Estimated by a model fitted to DFT

compound, method, remark, work of separation [J m⁻²]
tetragonal YSi2(001)/YN(100), ML-estimated r2SCAN+rVV10, this method failed a lab check: work of separation, 1.5
TaN(10-11) (P-62m)/CaZnF4(001), ML-estimated r2SCAN+rVV10, this method failed a lab check: work of separation, 1.5
CaMg2Bi2(0001)/SiC2N4(111), ML-estimated r2SCAN+rVV10, -, 1.1
ErAs(100)/TaRu(101), ML-estimated r2SCAN+rVV10, -, 2.53
Ta2O5(110)/Li(110) interface, ML-estimated r2SCAN+rVV10, this method failed a lab check: a work of adhesion's change between two substrates, 2.15
P6/mmm YCu5(10-10) on Fm-3m Cu(100), ML-estimated r2SCAN+rVV10, -, 2.78
VB(010)/CuAlS2(101), ML-estimated r2SCAN+rVV10, this method failed a lab check: work of separation, 2.29
TaRuSb(110)/CuInO2(01-12), ML-estimated r2SCAN+rVV10, -, 2.2
P6/mmm ThNi2(10-11) on I4/mcm CoSn2(110), ML-estimated r2SCAN+rVV10, -, 2.63
Nb(100)/Mg2PN3(100), ML-estimated r2SCAN+rVV10, this method failed a lab check: work of separation, 1.87
TaB2(10-12)/Cu2SnTe3(010), ML-estimated r2SCAN+rVV10, -, 1.86
TaN(10-10) (P-6m2)/RhTe(10-10), ML-estimated r2SCAN+rVV10, -, 0.51
NbAs(001)/YRh2(111), ML-estimated r2SCAN+rVV10, -, 3.31
Im-3m Ta(110) on Fd-3m LaRh2(111), ML-estimated r2SCAN+rVV10, -, 3.3
Sr2Si(001)/ZnO(11-20), ML-estimated r2SCAN+rVV10, -, 1.43
Pm-3n Cr3Si(110) on P-6m2 ZrTe(10-11), ML-estimated r2SCAN+rVV10, -, 3.5
La2O2S(01-11)/RuGa2(111), ML-estimated r2SCAN+rVV10, -, 0.89
TiSi2(010) (Cmcm)/YIr2(100), ML-estimated r2SCAN+rVV10, -, 4.06
CuAl(11-2)/NbSe3(001), ML-estimated r2SCAN+rVV10, -, 1.14
Fd-3m LiGa(110) on Cmcm HfSi2(010), ML-estimated r2SCAN+rVV10, -, 2.31
Fddd TiGe2(010) on Fm-3m Pd(111), ML-estimated r2SCAN+rVV10, -, 3.56
Ta2B(101)/Ti2GaN(0001), ML-estimated r2SCAN+rVV10, -, 4.57
I-4 ZnAl2Se4(001) on Fm-3m AgCl(100), ML-estimated r2SCAN+rVV10, -, 1.02
MoC(10-10)/Sb2Se3(100), ML-estimated r2SCAN+rVV10, this method failed a lab check: work of separation, 1.03
Co2AlSi2(0001)/Rh2P(111), ML-estimated r2SCAN+rVV10, -, 3.68
Ti5Se4(110)/ThRh3(110), ML-estimated r2SCAN+rVV10, -, 2.7
R3m RbIO3(11-20) on I41/amd ZrSiO4(100), ML-estimated r2SCAN+rVV10, -, 0.76
TiS3(001)/Ag2O(100), ML-estimated r2SCAN+rVV10, -, 0.75
I4/mmm In(001) on I41/a BaAu2O4(112), ML-estimated r2SCAN+rVV10, this method failed a lab check: work of separation, 2.96
C2/m CoGe(001) on P-62m TaN(11-20), ML-estimated r2SCAN+rVV10, -, 2.52
Pt3Si(110)/CoSi2(111), ML-estimated r2SCAN+rVV10, -, 3.36
La2SiO5(−101)/Sr(111) interface, ML-estimated r2SCAN+rVV10, this method failed a lab check: a work of adhesion's change between two substrates, 0.75